Crystal & Symmetry & System & Method & Remark & Result \\
\hline
Fd-3m Ge(111) on R-3m KTbS2(10-11) & - & - & ML-r2SCAN+rVV10 with HSE06 band edges & 4f levels left out & barrier height for holes going from Ge to KTbS$_2$ 2.2 eV \\
La2MgPtO6 & P21/c & (10-1) surface, from the bulk band edges & ML-HSE06 & - & E$_{vac}$ − E$_{VBM}$ 6.0 eV \\
Gd$_3$CuO & Pm$\bar{3}$m, no. 221 & - & ML-r2SCAN & - & rigidity modulus 41 GPa \\
VPt$_2$ deposited on ZnO(000$\bar{1}$) & - & - & ML-r2SCAN & - & interface energy 0.8 J/m2 \\
BaSr$_2$IF$_5$ & C2, no. 5 & - & ML-HSE06, on the structure from r2SCAN & - & HSE06 electronic dielectric constant 2.6 \\
Ni$_2$IrSb$_6$(100) surface & P$\bar{4}$, no. 81 & - & ML-r2SCAN & - & work function Φ 4.6 eV \\
Rb$_2$TeCl$_4$ & I4/mmm, no. 139 & - & ML-r2SCAN and r2SCAN+rVV10 & - & ε(0) 7 \\
Pm$\bar{3}$m PrCd(110)/R$\bar{3}$m Ba$_3$As$_2$O$_8$(0001) interface & - & - & ML-r2SCAN+rVV10 & this method failed a lab check & work of interfacial separation 0.7 J/m2 \\
OCu$_8$In$_3$ & Pm$\bar{3}$m, no. 221 & - & ML-r2SCAN & - & plasma energy 5.9 eV \\
amorphous S$_{46}$Ge$_{35}$Sb$_{14}$As$_5$ & - & - & ML-r2SCAN with HSE06's shift & a learned potential made the glass; this method failed a lab check & estimated E$_{Tauc}$ 0.9 eV \\
TiTmSnC & P6$_3$mc, no. 186 & - & ML-r2SCAN & 4f levels left out & estimated energy gap 0.0 eV \\
Sc$_2$Cu$_3$Ir & R$\bar{3}$m, no. 166 & - & ML-r2SCAN & - & plasma energy 4.2 eV \\
CsCuPd$_2$S$_4$(001) surface & P2/m, no. 10 & - & ML-r2SCAN+rVV10 & - & surface energy γ 0.3 J/m2 \\
Au & Fm-3m & dilute Ti solute & ML-r2SCAN & - & E$_{sol}$ relative to the pure solute element -1.2 eV \\
Sc$_5$ZnTl$_3$ & P6$_3$/mcm, no. 193 & - & ML-r2SCAN & - & estimated energy gap 0.0 eV \\
Mg2CaSi3 & P-3m1 & (11-20) surface, from the bulk band edges & ML-r2SCAN & - & E$_{vac}$ − E$_{VBM}$ 3.9 eV \\
amorphous Al$_2$O$_3$-SiO$_2$-Sc$_2$O$_3$ (33.8 mol% Al$_2$O$_3$ and 7 mol% Sc$_2$O$_3$, balance SiO$_2$) & - & - & an ML model of a learned potential & - & dens. 2.6 g/cm³ \\
CuAu(101) on ZrO2(001) (baddeleyite structure) & - & - & ML-r2SCAN+rVV10 with HSE06 band edges & - & electron injection barrier 1.5 eV \\
Cs$_2$AgAl$_3$F$_{12}$ & R$\bar{3}$m, no. 166 & - & ML-HSE06 & - & estimated energy gap 5.8 eV \\
Sn(100)/WSi$_2$N$_4$ monolayer & - & - & ML-r2SCAN+rVV10 with HSE06 band edges & this method failed a lab check & electron injection barrier 1.1 eV \\
Ba$_2$Sr$_3$Li$_2$In$_3$Pt$_5$ & Fm$\bar{3}$m, no. 225 & - & ML-r2SCAN & - & bulk elastic modulus 52 GPa \\
yttrium in hexagonal close-packed cobalt at 800 K & - & - & ML-r2SCAN & - & segregation free energy at grain boundaries (ΔF$_{seg}$) -1.4 eV \\
Ho$_2$MgSiO$_6$ & Pmc2$_1$, no. 26 & - & ML-HSE06 & - & clamped-ion dielectric permittivity ε(∞) 3.3 \\
LiNa3Ta4O12 & Pm & - & ML-r2SCAN & - & rigidity modulus 92 GPa \\
amorphous Fe$_{63}$N$_{37}$ (2.854 g/cc) & - & - & ML-r2SCAN+rVV10 & a learned potential made the glass & tensile modulus 267 GPa \\
monoclinic RuCa$_{2}$SbO$_{6}$ & P2$_{1}$/c & - & ML-r2SCAN & - & hole eff. mass 6 m₀ \\
SrPaTaO$_6$ & Pn$\bar{3}$m, no. 224 & - & ML-r2SCAN & without LO-TO splitting & top zone-centre optical mode 810 cm⁻¹ \\
P$\bar{6}$m2 NbN(10$\bar{1}$0)/Pnma YF$_3$(101) interface & - & - & ML-r2SCAN+rVV10 with HSE06 band edges & this method failed a lab check & electron injection barrier 4.8 eV \\
Ca4ScNb2InO12 & P21/c & - & ML-HSE06 & - & clamped-ion dielectric permittivity ε(∞) 4.2 \\
YW2 & P63/mmc & - & ML-r2SCAN & - & estimated energy gap 0.0 eV \\
TiV$_2$WSb$_4$O$_{20}$ & P2, no. 3 & - & ML-r2SCAN+rVV10 & - & average electron effective mass 1.8 m₀ \\
Hf$_2$(CN$_2$)N$_2$ & P$\bar{3}$m1, no. 164 & $\mathrm{Nb_{Hf}}$ & ML-HSE06 & further charges may be stable & charge-state transition level (+/0) referenced to the VBM 2.7 eV \\